Machine-learning estimates for real and hypothetical materials (not first-principles results):

Calculations on a HfSi₃/a-HfO₂ gate stack with ML-r²SCAN (remark: a learned potential made the glass) yield a unrelaxed work of separation of 1.7 J/m².
Calculations on Ti3Nb on amorphous SiO2 with ML-r²SCAN (remark: a learned potential made the glass) yield a unrelaxed work of separation of 3.3 J/m².
With ML-r²SCAN, we obtain for a Pt₃Tc/a-ZrO₂ gate stack (remark: a learned potential made the glass) a unrelaxed work of separation of 2.0 J/m².
Calculations on an Al₃Ta/a-SiO₂ gate stack with ML-r²SCAN (remark: a learned potential made the glass) yield a unrelaxed work of separation of 0.8 J/m².
With ML-r²SCAN, we obtain for TcTa on amorphous ZrO2 (remark: a learned potential made the glass) a unrelaxed work of separation of 3.3 J/m².
Calculations on a crystalline AlV/a-HfO₂ gate stack with ML-r²SCAN (remark: a learned potential made the glass) yield a unrelaxed work of separation of 2.5 J/m².
With ML-r²SCAN, we obtain for a crystalline Al₃W/a-HfO₂ gate stack, interfacial oxygen 4.5 nm⁻² (remark: a learned potential made the glass) a unrelaxed work of separation of 2.7 J/m².
Calculations on largely disordered AlPd on amorphous HfO2 with 2 O/nm² between them with ML-r²SCAN (remark: a learned potential made the glass) yield a unrelaxed work of separation of 3.2 J/m².
Calculations on a Ni₃Pt/a-SiO₂ gate stack with ML-r²SCAN (remark: a learned potential made the glass) yield a unrelaxed work of separation of 0.7 J/m².
Calculations on a Ru₃Lu/a-Al₂O₃ gate stack with ML-r²SCAN (remark: a learned potential made the glass) yield a unrelaxed work of separation of 2.7 J/m².
Calculations on an IrSi/a-HfSiO₄ gate stack with ML-r²SCAN (remark: a learned potential made the glass) yield a unrelaxed work of separation of 1.0 J/m².
Calculations on Sb3Ti on amorphous HfO2 with ML-r²SCAN (remark: a learned potential made the glass) yield a unrelaxed work of separation of 0.8 J/m².
With ML-r²SCAN, we obtain for a largely disordered LuZn/a-Al₂O₃ gate stack, interfacial oxygen 2 nm⁻² (remark: a learned potential made the glass) a unrelaxed work of separation of 3.9 J/m².
Calculations on a CoOs/a-SiO₂ gate stack with ML-r²SCAN (remark: a learned potential made the glass) yield a unrelaxed work of separation of 0.9 J/m².
With ML-r²SCAN, we obtain for a Tc₃Bi/a-Al₂O₃ gate stack (remark: a learned potential made the glass) a unrelaxed work of separation of 0.2 J/m².
Calculations on a crystalline MgMo/a-Al₂O₃ gate stack, interfacial oxygen 4.5 nm⁻² with ML-r²SCAN (remark: a learned potential made the glass) yield a unrelaxed work of separation of 2.7 J/m².